Machine-learning estimates for real and hypothetical materials (not simulated directly)

[ML-r2SCAN+rVV10] Au (001)/Sc-terminated ScB2 (0001) (aluminium diboride type) interface (remark: this method failed a lab check): W_sep = 4.05 J/m²
[ML-r2SCAN+rVV10] Al (111)/In2O3 (0001) (corundum structure) interface (remark: this method failed a lab check): W_sep = 1.52 J/m²
[ML-r2SCAN+rVV10] Ag (111)/V2C (110) (ζ-Fe2N type) interface (remark: this method failed a lab check): W_sep = 2.54 J/m²
[ML-r2SCAN+rVV10] Al3Sc (111)/K-terminated KMgF3 (001) (cubic perovskite type) interface (remark: this method failed a lab check): W_sep = 0.34 J/m²
[ML-r2SCAN+rVV10] CoAl (110)/Ta3N5 (110) (pseudobrookite type) interface (remark: this method failed a lab check): W_sep = 1.88 J/m²
[ML-r2SCAN+rVV10] Cu3Au (111)/NaTaO3 (001) (orthorhombic perovskite type) interface (remark: this method failed a lab check): W_sep = 0.75 J/m²
[ML-r2SCAN+rVV10] TiAl (101)/RuB2 (110) (ruthenium diboride type) interface (remark: this method failed a lab check): W_sep = 4.23 J/m²
[ML-r2SCAN+rVV10] Cu (111)/Mo-terminated Mo3Si (110) (A15 type) interface (remark: this method failed a lab check): W_sep = 3.74 J/m²
[ML-r2SCAN+rVV10] Rh(001) on PdCoO2(01−12) (delafossite structure) (remark: this method failed a lab check): W_sep = 2.75 J/m²
[ML-r2SCAN+rVV10] Os (0001)/VB (101) (CrB type) interface (remark: this method failed a lab check): W_sep = 5.16 J/m²
[ML-r2SCAN+rVV10] Zr (0001)/YOF (0001) (rhombohedral oxyfluoride type) interface (remark: this method failed a lab check): W_sep = 0.84 J/m²
[ML-r2SCAN+rVV10] Sr (111)/Pt2Si (112) (ThH2 type) interface (remark: this method failed a lab check): W_sep = 2.62 J/m²